The numbers that follow are not calculations or measurements: all are machine-learned estimates of what the specified method would give. Some random noise has been added.

The surrogate HSE06 number for the pairwise binding energy of a pair of adjacent defects in orthorhombic Si2N2O comprising Au substituting for N and the Bi_O substitutional defect (remark: all defects neutral) is 1.8 eV.
Using surrogate HSE06, we find that the stepwise interstitial binding energy for an interstitial Ni atom attached to the Bi2V complex in silicon (remark: all defects neutral) is 2.18 eV.
Turning to P on the Si sublattice sitting between the CoSi film and the SiGe(110) surface (remark: an idealized interface), the surrogate r2SCAN interface segregation energy (referenced to the dopant inside the semiconductor, negative if the best interface site attracts it) amounts to -1.2 eV.
The surrogate HSE06 data give the pairing energy (isolated neutral defects minus neutral pair, positive if bound) for a defect pair in TiO2 (P42/mnm) with Si at a site normally held by O next to the Cl-on-O substitution as 1.2 eV.
Surrogate r2SCAN | Ge on the Si sublattice sitting between the amorphous Zr0.9Al0.1O1.95 film and the Si(001) surface (remark: an idealized interface; a learned potential made the glass) | dopant segregation energy | 0.15 eV
For the dopant segregation energy (positive if the dopant prefers the semiconductor interior to every interface site) of the H_i defect at the interface of Ge(111) with an overlayer of Mo3Ge (remark: an idealized interface), surrogate r2SCAN yields about -1.21 eV.
In the case of the B_i defect next to Cd at a site normally held by Sc in bixbyite Sc2O3, the complex binding energy (sum of the two neutral formation energies minus that of the neutral pair) from surrogate HSE06 is about 5.2 eV.
For the 1NN complex of the Pt_i defect with Hf at an interstitial site in germanium, the defect-pair binding energy (all species neutral, positive for attraction) expected from surrogate HSE06 is 1.14 eV.
The surrogate HSE06 complex binding energy (sum of the two neutral formation energies minus that of the neutral pair) for Se substituting for O adjacent to Ca on the La sublattice in LaAlO3 is 1.3 eV.
With exchange and correlation described by surrogate HSE06, the pair binding energy (neutral charge states, negative if unbound) for the nearest-neighbour pair of a single Nb atom replacing Si and interstitial B in orthorhombic Si2N2O is about 1.7 eV.
The defect binding energy (pair and separate parts all uncharged, positive means bound) for the first-neighbour pair formed by a vacancy left by a missing N atom and the Li_N substitutional defect in Si2N2O, according to surrogate HSE06, is about 1.5 eV.
Method: surrogate HSE06; property: incremental binding energy (separate cluster and interstitial minus the combined complex, all neutral); structure: the defect in Si made by adding an extra Pd atom between lattice sites to the S2V complex; value: about 3.2 eV.
